Machine-learning estimates, not calculations

formula  symmetry  case  method  remark  result
hexagonal GaN  -  Nb occupying one Ga site and C substituting for Ga on neighbouring sites  ML-predicted HSE06  shallow levels aren't counted  transition level below conduction band (+3/+2) 1.41 eV
bixbyite In2O3  -  Na on In's site next to interstitial H  estimated HSE06  shallow levels aren't counted  0/-1 level below the conduction band minimum 1.89 eV
bixbyite Y2O3  -  nearest-neighbor pair of tin in place of one yttrium atom and arsenic substituting for oxygen  ML-predicted HSE06  shallow levels aren't counted  +6/+4 level below the conduction band minimum 5.06 eV
monoclinic ZrO2  P21/c  complex of the Ta_Zr substitutional defect and substitutional Re on the Zr site at nearest-neighbour separation  ML-HSE06  shallow levels aren't counted  CBM-referenced depth of ε(+1/0) 0.78 eV
β-Ga2O3  -  C_i defect as a nearest neighbour of Mo on the Ga sublattice  ML-estimated HSE06  shallow levels aren't counted  distance of the +1/0 level below the conduction band 0.85 eV
polar orthorhombic HfO2  -  nearest-neighbor pair of Re replacing a Hf atom and a Na_Hf substitution  ML-predicted HSE06  shallow levels aren't counted  CBM-referenced depth of ε(0/-1) 3.2 eV
wurtzite BeO  P63mc  one H atom in an interstitial position as a nearest neighbour of Ge substituting for Be  ML-HSE06  shallow levels aren't counted  transition level below conduction band (-1/-3) 0.81 eV
rutile SnO2  -  complex of substitutional Zn on the Sn sublattice and a Fe interstitial  estimated HSE06  shallow levels aren't counted  depth of the +1/0 level below the CBM 1.21 eV
InGaZnO4  P2/m  F-on-O substitution as a nearest neighbour of the Ca-on-In substitution, an ordered alloy  surrogate HSE06  shallow levels aren't counted  +1/0 transition level relative to the CBM (downward) 2.86 eV
4H-SiC  -  single Cl interstitial with the As-on-Si substitution as its nearest neighbour  estimated HSE06  shallow levels aren't counted  +2/0 transition level relative to the CBM (downward) 1.25 eV
alpha-quartz GeO2  -  one Y atom in place of a host Ge atom immediately neighbouring Cl substituting for O  ML-estimated HSE06  shallow levels aren't counted  CBM-referenced depth of ε(+2/+1) 4.69 eV
zircon, ZrSiO4  -  W_Si-Cr_i pair  ML-predicted HSE06  shallow levels aren't counted  +5/+4 transition level relative to the CBM (downward) 5.27 eV
hexagonal La2O3  P-3m1  nearest-neighbour pair of C at a site normally held by La and the O monovacancy  ML-HSE06  shallow levels aren't counted  -1/-2 thermodynamic level below the CBM 1.5 eV
rhombohedral perovskite LaAlO3  -  Cu on Al's site next to Fe on La's site  ML-predicted HSE06  shallow levels aren't counted  +1/0 thermodynamic level below the CBM 4.73 eV
alpha-Al2O3  R-3c  I atom occupying an O site beside F replacing an O atom  ML-predicted HSE06  shallow levels aren't counted  energy of the 0/-2 transition below the conduction band bottom 0.61 eV
zinc-blende InP  -  Sc_In-Mn_i complex  estimated HSE06  shallow levels aren't counted  transition level below conduction band (+2/+1) 0.86 eV